Surrogate-model predictions

ML-predicted HSE06 gives a nearest-neighbor pair of a germanium atom occupying a calcium site and arsenic replacing a fluorine atom in cubic CaF2 a complex binding energy, As_F(+3) + Ge_Ca(+2) → As_F–Ge_Ca(+5) of -0.14 eV. ML-HSE06 predicts that carbon on the arsenic site next to interstitial hydrogen in zinc-blende GaAs has a binding energy (positive if they attract) (C_As(-1) + H_i(+1) → C_As–H_i(0)) of 1.36 eV. estimated HSE06 predicts that substitutional S on the P site directly beside the P_i defect in cubic InP (F-43m) (remark: shallow levels aren't counted) has a transition level above valence band (+1/0) of 0.52 eV. surrogate HSE gives a vanadium interstitial defect next to an As vacancy in AlAs (aluminium arsenide) (remark: shallow levels aren't counted) a donor level (+/0) above E_v of 1.1 eV. ML-estimated HSE06 predicts that a complex of molybdenum in place of one zirconium atom and interstitial lithium in monoclinic ZrO2 (P21/c) has a binding energy (positive if they attract) (Mo_Zr(-1) + Li_i(+1) → Mo_Zr–Li_i(0)) of 0.45 eV. ML-HSE06 predicts that a vanadium interstitial defect complexed with a W atom occupying an Al lattice site in alpha-Al2O3 (No. 167) (remark: shallow levels aren't counted) has a transition level above valence band (+3/+2) of 3.16 eV. ML-predicted HSE06 predicts that F in place of one O atom paired with a Be atom at an interstitial site in litharge-type SnO has a binding energy at E_F = mid-gap of -0.41 eV. estimated HSE06 gives Ti at a site normally held by Hf adjacent to the B_Hf substitutional defect in HfO2 (Pca21) a binding energy (positive if they attract) (B_Hf(-3) + Ti_Hf(-2) → B_Hf–Ti_Hf(-5)) of -0.42 eV. ML-predicted HSE06 gives the nearest-neighbour pair of Bi substituting for Ge and one Te atom in place of a host Ge atom in diamond-cubic Ge a binding energy associated with Bi_Ge(+1) + Te_Ge(+2) → Bi_Ge–Te_Ge(+3) of -0.69 eV. ML-HSE06 predicts that a nitrogen atom occupying an oxygen site next to a Cl_i interstitial in wurtzite ZnO (P63mc) has a binding energy (positive if they attract) (Fermi level at mid-gap) of 1 eV. ML-estimated HSE06 predicts that the nearest-neighbour pair of Si substituting for C and substitutional N on the C site in diamond (remark: shallow levels aren't counted) has a +1/0 charge-state transition energy above the VBM of 3.58 eV. surrogate HSE06 gives a Be atom occupying an In site paired with In in place of one O atom in bixbyite In2O3 a binding energy with pair and constituents neutral of 3.36 eV. surrogate HSE06 predicts that S on N's site next to interstitial Li in wurtzite GaN has a binding energy of the neutral pair of -0.42 eV. ML-predicted HSE06 predicts that a complex of Lu occupying one Ge site and Mg at a site normally held by Ge at nearest-neighbour separation in α-quartz GeO2 (P3121) has an energy released by the reaction Lu_Ge(-1) + Mg_Ge(-2) → Lu_Ge–Mg_Ge(-3) of -1.34 eV. estimated r2SCAN predicts that substitutional Re on the Y sublattice diffusing with a Y vacancy with charge +1 in YOF (rhombohedral) has a rate-limiting migration barrier of 3.59 eV. ML-HSE06 gives a complex of an O_Mg substitution and phosphorus on the oxygen site in rock-salt MgO a binding energy associated with O_Mg(+2) + P_O(+1) → O_Mg–P_O(+3) of 2.62 eV. ML-estimated HSE06 gives a complex of Ga substituting for Si and a N_i interstitial in alpha-quartz SiO2 (P3221) an association energy for Ga_Si(-1) + N_i(0) → Ga_Si–N_i(-1) of 0.18 eV. ML-estimated HSE06 gives the Al_Si-Hf_Si complex in Si2N2O (Cmc21) (remark: shallow levels aren't counted) a charge transition level (0/-1) below the conduction band minimum of 5.64 eV. ML-estimated HSE06 predicts that C on O's site next to C on O's site in cubic Y2O3 (Ia-3) (remark: shallow levels aren't counted) has a -1/-2 thermodynamic level (from VBM) of 4.86 eV. ML-predicted HSE06 predicts that P at a site normally held by Cd immediately neighbouring substitutional Fe on the Cd site in zinc-blende CdTe (remark: shallow levels aren't counted) has a position of the +1/-1 level above the VBM of 1.3 eV. ML-HSE06 gives a nearest-neighbor pair of silicon substituting for tungsten and molybdenum substituting for tungsten in bulk 2H-WS2 a pair binding energy at total charge -2 of -0.18 eV. estimated r2SCAN gives W migration by the interstitial mechanism in HfSiO4 (I41/amd) (zircon-type, charge +1) a migration barrier of 1.19 eV. surrogate HSE06 gives F on Si's site next to Mg on Si's site in diamond cubic Si a pair binding energy at total charge -1 of 2.97 eV. ML-HSE06 gives Mo on the Sc sublattice paired with one La atom in place of a host Sc atom at nearest-neighbour distance in bixbyite Sc2O3 (remark: shallow levels aren't counted) an energy of the +3/+2 transition above the valence band top of 1.73 eV.